ML-r2SCAN with HSE06 band edges predicts that ScPt on c-BN(110) (remark: this method failed a lab check) has an electron barrier of 2.9 eV.
ML-r²SCAN gives Au<sub>4</sub>Cu<sub>10</sub>Zn<sub>10</sub>MgY<sub>4</sub> in Pmmm a plasma frequency of 5.1 eV.
ML-r2SCAN with HSE06 band edges gives Nb on Sn's site in Sr2Sn in Pnma (remark: further charges may be stable) a transition level above valence band (+1/0) of 0.2 eV.
ML-r2SCAN+rVV10 gives LaOF(100) [P4/nmm] deposited on SrZrO<sub>3</sub>(001) [Pnma] (remark: this method failed a lab check) a work of separation of 1.4 J/m².
ML-r2SCAN+rVV10 with HSE06 band edges gives tellurium on the gallium site (Te<sub>Ga</sub>) in GaCsTe<sub>2</sub> in I-42d (in the growth regime where the defect forms most readily) (remark: further charges may be stable) a formation energy with Fermi level in mid gap of 1.3 eV.
ML-r²SCAN gives SrO<sub>2</sub> (strontium dioxide) in C2/c a static dielectric constant of 9.
ML-DD-RSH-CAM predicts that a sodium interstitial (Na<sub>i</sub>) in Na<sub>2</sub>WO<sub>4</sub> (sodium wolframate) in I4/mmm (remark: further charges may be stable) has a transition level above valence band (+1/0) of 4.4 eV.
ML-r2SCAN+rVV10 with HSE06 band edges gives NbC(100)/ML PdSe<sub>2</sub> (remark: this method failed a lab check) an electron barrier of 0.7 eV.
ML-r2SCAN+rVV10 with HSE06 band edges predicts that the Ga(010)/Mg-ended KMgF<sub>3</sub>(001) interface has an electron barrier of 5.2 eV.
ML-HSE06 on a learned potential's paths predicts that Vac<sub>Zn</sub> migration in ZnNiS<sub>2</sub>O<sub>8</sub> in R-3 (ion charge: 2, path: the easiest) has a migration barrier of 1.9 eV.
ML-HSE06 + spin-orbit coupling predicts that AlSb/Al0.25Ga0.75As0.25P0.75 on GaSb(001) (remark: this method failed a lab check) has an electron barrier from the first layer into the second of -0.9 eV.
ML-HSE gives CaFe<sub>2</sub>O<sub>4</sub> (monocalcium ferrite) in Pmmn an electronic permittivity of 4.5.
ML-r2SCAN+rVV10 with HSE06 band edges gives P6/mmm SrPd5(10-10) on R-3c Ga2O3(01-12) (remark: this method failed a lab check) an electron barrier of 1.2 eV.
ML-r²SCAN predicts that Al<sub>2</sub>Pt<sub>2</sub>Ba in I4/mmm has a formation energy of -1.0 eV/atom.
ML-r²SCAN gives SnGaCu<sub>2</sub>Sr in I-4m2 a formation energy of -0.3 eV/atom.
ML-r2SCAN+U gives Ba3AgGeSbO9 in I4/m (remark: without LO-TO splitting) a highest zone-center phonon of 741 cm-1.